A fitted model's guesses for known or invented materials

Calculations on amorphous Ga0.12Si0.08As0.17Se0.63 with an ML model of a learned potential yield a density of 4.08 g/cm³.